Surrogate-model predictions

According to ML-estimated HSE06, the Sn_Al-V_Al pair in wurtzite AlN (remark: shallow levels aren't counted) has a 0/-1 transition level relative to the CBM (downward) of 3.56 eV.
According to estimated HSE06, the interstitial Cu atom [0] in SiC (4H) has a migration enthalpy of 1.33 eV.
According to ML-HSE06, a Cu_i interstitial beside an extra, interstitial Cu atom in monoclinic HfO2 (P21/c) (remark: shallow levels aren't counted) has a ε(0/-2) referenced to the valence band edge of 5.13 eV.
At the estimated HSE06 level, a nearest-neighbor pair of an extra, interstitial N atom and In in place of one Al atom in corundum (Al2O3) (remark: shallow levels aren't counted) shows a -1/-3 thermodynamic level (from VBM) of 7.96 eV.
According to ML-estimated HSE06, the Y_Ga substitutional defect with a vacancy on the Ga sublattice as its nearest neighbour in wurtzite GaN has a binding energy of the complex formed via Y_Ga(0) + v_Ga(0) → Y_Ga–v_Ga(0) of 0.57 eV.